Surrogate-model predictions

1. rutile SnO$_2$, silicon–potassium defect pair (Si$_\text{Sn}$–K$_\text{i}$): ML-HSE complex binding energy for Si$_\text{Sn}^{+}$ + K$_\text{i}^{+}$ → (Si$_\text{Sn}$-K$_\text{i}$)$^{2+}$ (positive means attraction) 0.13 eV
2. monoclinic HfO$_2$, sodium–beryllium defect pair (Na$_\text{Hf}$–Be$_\text{i}$): surrogate HSE (remark: shallow levels aren't counted) charge-state transition level (2+/+) referenced to the VBM 0.31 eV
3. diamond cubic Si (Fd-3m), arsenic–manganese defect pair (As$_\text{Si}$–Mn$_\text{i}$): ML-estimated HSE complex binding energy for Fermi energy at the conduction band edge (positive means attraction) 0.36 eV
4. α-quartz SiO2 (P3221), P on O's site next to interstitial Li: surrogate HSE complex binding energy for P$_\text{O}^{+}$ + Li$_\text{i}^{+}$ → (P$_\text{O}$-Li$_\text{i}$)$^{2+}$ (positive means attraction) -0.95 eV
5. wurtzite GaN, beryllium–molybdenum defect pair (Be$_\text{Ga}$–Mo$_\text{Ga}$): surrogate HSE complex binding energy for neutral defects (positive means attraction) 2.68 eV
6. wurtzite AlN (P63mc), Ag on Al's site next to Ge on Al's site: estimated HSE complex binding energy for neutral defects (positive means attraction) 4.72 eV
7. 4H-SiC, fluorine–oxygen defect pair (F$_\text{Si}$–O$_\text{C}$): ML-predicted HSE (remark: shallow levels aren't counted) charge-state transition level (3+/2+) referenced to the VBM 0.49 eV
8. cubic Sc2O3 (Ia-3), interstitial vanadium (V, which isn't a vacancy) next to interstitial vanadium (V, which isn't a vacancy): ML-estimated HSE complex binding energy for neutral defects (positive means attraction) 1.24 eV
9. θ-Al$_2$O$_3$ (C2/m), migration of the Cu$_\text{Al}$–V$_\text{Al}$ pair, q=-4: ML-predicted HSE migration barrier 2.16 eV
10. InGaZnO$_4$ (P2/m), hafnium–manganese defect pair (Hf$_\text{Zn}$–Mn$_\text{i}$), an ordered alloy: ML-predicted HSE (remark: shallow levels aren't counted) charge-state transition level (4+/3+) under the CBM 1.5 eV
11. ZB GaAs, strontium–lithium defect pair (Sr$_\text{Ga}$–Li$_\text{i}$): ML-estimated HSE complex binding energy for neutral defects (positive means attraction) 1.74 eV
12. wurtzite ZnO (P6$_3$mc), migration of the La$_\text{Zn}$–V$_\text{Zn}$ pair, q=-1: surrogate HSE migration barrier 1.62 eV
13. bixbyite In$_2$O$_3$ (Ia-3), diffusion of interstitial nickel, q=+4: ML-r²SCAN migration barrier 1.54 eV
14. 2H-WSe$_2$, germanium–sodium defect pair (Ge$_\text{W}$–Na$_\text{W}$): surrogate HSE (remark: shallow levels aren't counted) charge-state transition level (0/-) referenced to the VBM 0.33 eV
15. hcp Co (P6$_3$/mmc), migration of the Y$_\text{Co}$–V$_\text{Co}$ pair: ML-estimated r²SCAN migration barrier 1.26 eV
16. ZrSiO$_4$ (I4$_1$/amd), gallium–fluorine defect pair (Ga$_\text{Si}$–F$_\text{i}$): estimated HSE (remark: shallow levels aren't counted) charge-state transition level (0/-) referenced to the VBM 1.53 eV